Estimates, from a fitted model

# ML-estimated bulk modulus [GPa]; ML-estimated formation enthalpy [eV per atom]; ML-estimated mean atomic volume [Å³]
Cu1.01Sn1.01Fe0.01Ge0.9506Si0.0294O5 is 124 -1.66 12.04
Ti<sub>2</sub>ZnN is 161 -1.11 12.94
Fe<sub>3</sub>Sb<sub>5</sub>As<sub>2</sub> is 96 -0.14 19.42
Sr<sub>5</sub>Pt<sub>2</sub> is 27.7 -0.58 36.0
Al<sub>0.25</sub>Ga<sub>0.75</sub> is 62 -0.05 18.62
ordered ZrSn<sub>0.5</sub>Si<sub>0.5</sub> is 121 -0.85 20.0
Sm<sub>2</sub>Ba<sub>0.1</sub>Sr<sub>0.9</sub>Al<sub>2</sub>O<sub>7</sub> is 168 -3.63 11.65
MgH<sub>2</sub>WO<sub>5</sub> is 56 -2.04 11.20